Values estimated by a neural network for possibly hypothetical materials (not first-principles results).

Within ML-r2SCAN+rVV10, monolayer MoSSe (S side down) on HfSiS is found to have a work per unit area to rigidly separate the interface of 0.3 J/m2.
Pt3Sn(111)/single-layer SnS was studied in ML-r2SCAN+rVV10, where its work per unit area to rigidly separate the interface equals 1.7 J/m2.
Within ML-r2SCAN+rVV10, monolayer antimonene on Mg(10-10) is found to have a work per unit area to rigidly separate the interface of 0.6 J/m2.
Within ML-r2SCAN+rVV10, Nb(110)/single-layer arsenene is found to have a work per unit area to rigidly separate the interface of 2.8 J/m2.
monolayer h-BN on Nb(110) was studied in ML-r2SCAN+rVV10, where its work per unit area to rigidly separate the interface equals 1.0 J/m2.
In(101)/single-layer InSe was studied in ML-r2SCAN+rVV10, where its work per unit area to rigidly separate the interface equals 0.4 J/m2.
Within ML-r2SCAN+rVV10, Bi(0001)/single-layer GaSe is found to have a work per unit area to rigidly separate the interface of 0.2 J/m2.
Within ML-r2SCAN+rVV10, graphite/single-layer SnO is found to have a work per unit area to rigidly separate the interface of 0.2 J/m2.
Al(110)/single-layer MoSi2N4 was studied in ML-r2SCAN+rVV10, where its work per unit area to rigidly separate the interface equals 0.3 J/m2.
NiSi2(110)/single-layer HfS2 was studied in ML-r2SCAN+rVV10, where its work per unit area to rigidly separate the interface equals 0.4 J/m2.
Within ML-r2SCAN+rVV10, Al(111)/single-layer MoSi2N4 is found to have a work per unit area to rigidly separate the interface of 0.3 J/m2.
monolayer α-In2Se3 (octahedral In down) on W(100) was studied in ML-r2SCAN+rVV10, where its work per unit area to rigidly separate the interface equals 5.5 J/m2.
Fe(100)/single-layer MoSSe (S side down) was studied in ML-r2SCAN+rVV10, where its work per unit area to rigidly separate the interface equals 1.8 J/m2.
monolayer MoTe2 on VSe2 was studied in ML-r2SCAN+rVV10, where its work per unit area to rigidly separate the interface equals 0.3 J/m2.
Within ML-r2SCAN+rVV10, monolayer α-In2Se3 (octahedral In down) on Ru(0001) is found to have a work per unit area to rigidly separate the interface of 2.1 J/m2.
Within ML-r2SCAN+rVV10, PdBi2/single-layer MoSe2 is found to have a work per unit area to rigidly separate the interface of 0.4 J/m2.
Re(0001)/single-layer PdSe2 was studied in ML-r2SCAN+rVV10, where its work per unit area to rigidly separate the interface equals 4.0 J/m2.
Within ML-r2SCAN+rVV10, Co(0001)/single-layer Bi2Se3 is found to have a work per unit area to rigidly separate the interface of 1.9 J/m2.
monolayer GeS on Ni(111) was studied in ML-r2SCAN+rVV10, where its work per unit area to rigidly separate the interface equals 2.1 J/m2.
Co(0001)/single-layer PdSe2 was studied in ML-r2SCAN+rVV10, where its work per unit area to rigidly separate the interface equals 3.0 J/m2.
TaSe2/single-layer GeS was studied in ML-r2SCAN+rVV10, where its work per unit area to rigidly separate the interface equals 0.3 J/m2.
Cd(0001)/single-layer PtTe2 was studied in ML-r2SCAN+rVV10, where its work per unit area to rigidly separate the interface equals 0.6 J/m2.
Td-WTe2/single-layer Bi2Te3 was studied in ML-r2SCAN+rVV10, where its work per unit area to rigidly separate the interface equals 0.2 J/m2.
Bi(0001)/single-layer TiS3 was studied in ML-r2SCAN+rVV10, where its work per unit area to rigidly separate the interface equals 0.4 J/m2.
Zn(0001)/single-layer MoSe2 was studied in ML-r2SCAN+rVV10, where its work per unit area to rigidly separate the interface equals 0.5 J/m2.
Within ML-r2SCAN+rVV10, monolayer MoSi2N4 on Zn(0001) is found to have a work per unit area to rigidly separate the interface of 0.4 J/m2.
Within ML-r2SCAN+rVV10, Os(10-10)/single-layer PdS2 is found to have a work per unit area to rigidly separate the interface of 4.2 J/m2.
Within ML-r2SCAN+rVV10, Ir(111)/single-layer ZrS3 is found to have a work per unit area to rigidly separate the interface of 2.0 J/m2.
ZrTe2/single-layer MoSi2N4 was studied in ML-r2SCAN+rVV10, where its work per unit area to rigidly separate the interface equals 0.3 J/m2.
Within ML-r2SCAN+rVV10, ZrTe2/single-layer InSe is found to have a work per unit area to rigidly separate the interface of 0.3 J/m2.
Within ML-r2SCAN+rVV10, TiN(100)/single-layer SnSe2 is found to have a work per unit area to rigidly separate the interface of 1.2 J/m2.
Within ML-r2SCAN+rVV10, AuAl2(111)/single-layer α-In2Se3 (tetrahedral In down) is found to have a work per unit area to rigidly separate the interface of 0.5 J/m2.